Learned estimates of DFT results for possibly hypothetical materials (not first-principles results)

We ran ML-HSE06 hybrid DFT on MgZr4(AsO4)6 (#7) and found that its estimated E_gap is 6.17 eV.